Sc6TiIn5 (space group Cmmm); ML-r²SCAN; K_0: 73 GPa
GaAs/GaAs0.9375Sb0.0625 on InP(001); ML-HSE06+SOC (remark: this method failed a lab check); band offset CBM(GaAs0.9375Sb0.0625) − CBM(GaAs): -0.04 eV
Cd2CoTeO6 (space group P21/c), vacancy on the Co sublattice (V_Co), in the growth that favours it most; ML-r2SCAN with HSE06 band edges (remark: further charges may be stable); formation energy for E_F in the middle of the band gap: 1.92 eV
tetragonal cobalt distannide (101)/monoclinic strontium metaniobate (101) junction; ML-r2SCAN+rVV10 (remark: this method failed a lab check); work of separation W_sep: 0.58 J/m^2